Estimated by a model fitted to DFT

* 4H-silicon carbide [P6_3mc], Cl-Ag pair (ClC–AgC): ML-predicted HSE06 hybrid DFT (remark: shallow levels aren't counted) charge-state transition level (-1/0) under the CBM 0.43 eV
* HfO2 [Pca21], interstitial Fe next to interstitial H: ML-estimated HSE06 hybrid DFT (remark: shallow levels aren't counted) charge-state transition level (+1/+2) referenced to the VBM 3.3 eV